Approximate values: calculated results with some random noise added.

Next is the (C(O)–Ga(Zr)) defect complex in monoclinic zirconia (P2_1/c), where approximate r2SCAN puts the lowest energy found at a separation of 4.05 Å relative to the nearest-neighbor pair (charge state -3) at about 0.73 eV.
The approximate r2SCAN lowest energy found at a separation of 4.91 Å relative to the nearest-neighbor pair (charge state +1) for F on O's site next to Hf on Zr's site in monoclinic ZrO2 (P21/c) is -0.1 eV.
Checked the approximate r2SCAN lowest energy found at a separation of 3.64 Å relative to the nearest-neighbor pair (charge state -2) for the (Li(Mg)–N(O)) defect complex in magnesium oxide (MgO) and got -0.64 eV.
Next is Al on Zr's site next to Sr on Zr's site in monoclinic ZrO2 (P21/c), where approximate r2SCAN puts the lowest energy found at a separation of 4.56 Å relative to the nearest-neighbor pair (charge state -3) at about 0.3 eV.
Result for Si on Zn's site next to a vacancy of O in wurtzite ZnO (P63mc) (remark: Si_Zn–v_O(+4) may not be converged), approximate r2SCAN level, lowest energy found at a separation of 4.57 Å relative to the nearest-neighbor pair (charge state +4): about -0.51 eV.
Approximate r2SCAN puts the lowest energy found at a separation of 4.26 Å relative to the nearest-neighbor pair (charge state -1) for the (F(O)–Zn(Sn)) defect complex in rutile tin dioxide at 0.97 eV.
Approximate r2SCAN puts the lowest energy found at a separation of 4.77 Å relative to the nearest-neighbor pair (charge state -1) for C on S's site next to F on S's site in 2H-MoS2 (P63/mmc) at 1.50 eV.
The short answer is that the approximate r2SCAN lowest energy found at a separation of 2.52 Å relative to the nearest-neighbor pair (charge state -2) for the (Ge(C)–Mg(C)) defect complex in diamond (carbon) is -1.6 eV.
With exchange and correlation described by approximate r2SCAN, the lowest energy found at a separation of 3.85 Å relative to the nearest-neighbor pair (charge state -1) for B on Si's site next to C on Si's site in diamond cubic Si (Fd-3m) is -0.9 eV.
In approximate r2SCAN, the lowest energy found at a separation of 4.23 Å relative to the nearest-neighbor pair (charge state 0) associated with N on O's site next to Si on Al's site in θ-Al2O3 (C2/m) is 0.97 eV.
The short answer is that the approximate r2SCAN lowest energy found at a separation of 3.84 Å relative to the nearest-neighbor pair (charge state -2) for the (La(Hf)–N(O)) defect complex in monoclinic hafnium oxide is 0.0 eV.
Our approximate r2SCAN estimate of the lowest energy found at a separation of 4.35 Å relative to the nearest-neighbor pair (charge state +1) for the (F(O)–Si(Hf)) defect complex in zircon-type hafnium silicate is 1.21 eV.
Within the approximate r2SCAN approximation, the lowest energy found at a separation of 3.26 Å relative to the nearest-neighbor pair (charge state -4) for the (C(O)–Mg(Hf)) defect complex in ferroelectric orthorhombic hafnium oxide takes the value about 0.0 eV.
The entry for the (Hf(Al)–Mg(Al)) defect complex in rhombohedral lanthanum aluminate (R-3c) records the approximate r2SCAN lowest energy found at a separation of 5.36 Å relative to the nearest-neighbor pair (charge state 0) as about -0.1 eV.
For a system consisting of the (Al(Si)–P(Si)) defect complex in silicon (Si), the approximate r2SCAN lowest energy found at a separation of 5.45 Å relative to the nearest-neighbor pair (charge state 0) is about 0.72 eV.
Note that the approximate r2SCAN lowest energy found at a separation of 4.16 Å relative to the nearest-neighbor pair (charge state -3) for the (C(O)–La(Hf)) defect complex in hafnium oxide (HfO2) (Pca2_1) is about -0.52 eV.
